Estimates from a network trained on simulations for real and hypothetical materials

We ran ML-r²SCAN with hybrid band edges on a Ti₀.₈Zr₀.₂O₂/4H-SiC stack (remark: a learned potential made the glass; this method failed a lab check) and found that its conduction-band offset ΔEc (Ti₀.₈Zr₀.₂O₂ minus 4H-SiC) is -0.36 eV.

When a Zr₀.₇Si₀.₃O₂/MoSe₂ monolayer stack is calculated with ML-r²SCAN with hybrid band edges, after melting in r²SCAN (remark: this method failed a lab check), the conduction-band offset ΔEc (Zr₀.₇Si₀.₃O₂ minus MoSe₂) is 1.57 eV.

When amorphous B0.6In0.4O1.5 on monolayer MoTe2 is calculated with ML-r²SCAN with hybrid band edges (remark: a learned potential made the glass; this method failed a lab check), the conduction-band offset ΔEc (B₀.₆In₀.₄O₁.₅ minus MoTe₂) is 0.19 eV.

We ran ML-r²SCAN with hybrid band edges on a Ti₀.₉Mg₀.₁O₁.₉/4H-SiC stack (remark: a learned potential made the glass; this method failed a lab check) and found that its conduction-band offset ΔEc (Ti₀.₉Mg₀.₁O₁.₉ minus 4H-SiC) is -0.39 eV.

We ran ML-r²SCAN with hybrid band edges on a Zr₀.₇Be₀.₃O₁.₇/GaN stack (remark: a learned potential made the glass; this method failed a lab check) and found that its conduction-band offset ΔEc (Zr₀.₇Be₀.₃O₁.₇ minus GaN) is 1.55 eV.

We ran ML-r²SCAN with hybrid band edges on amorphous In2Sn2O7 on GaN (remark: a learned potential made the glass; this method failed a lab check) and found that its conduction-band offset ΔEc (In₂Sn₂O₇ minus GaN) is -1.35 eV.

We ran ML-r²SCAN with hybrid band edges on an Y₂O₃/Ge₇Sn stack (remark: a learned potential made the glass; this method failed a lab check) and found that its conduction-band offset ΔEc (Y₂O₃ minus Ge₇Sn) is 2.83 eV.

When a Si₂B₂O₇/GaN stack is calculated with ML-r²SCAN with hybrid band edges (remark: a learned potential made the glass; this method failed a lab check), the conduction-band offset ΔEc (Si₂B₂O₇ minus GaN) is 4.44 eV.